Estimates, from a fitted model

Columns: ML-estimated index of refraction; ML-estimated shear modulus [GPa]
TlKSe2 (C2/c) = 2.7 11.8
Fe2ZnS4 = 3.2 29.9
TeH8P2Br6 = 2.0 4.45
PdBaB2O5 = 1.8 23.5
H3LuO3 = 1.8 36.2
GeP2H8F6 = 1.5 7.4
Zr0.6Sc0.4O1.9009 = 2.1 96
SrMg4Ge2P6 = 3.0 33.7
Sn3Na3Ca3Sb2As3 = 3.8 20.8
ZnTe3 = 4.4 17.7
Ca5Se6O20 = 1.7 33.7
CdH2WO5 = 1.9 23.1
NaSrCl3H4N2 = 1.6 11.8
K2TeSe4 = 2.9 9.7
Zr5Rb4O12 = 1.9 60
CuKBe2F7 = 1.4 21.4